Estimates from a network trained on simulations for possibly hypothetical materials (not calculations).

1. AcInTeO6 (C2, No. 5), T = 300 K: ML-DFT-r2SCAN phonon frequency below which 90% of the heat is carried 141 cm^-1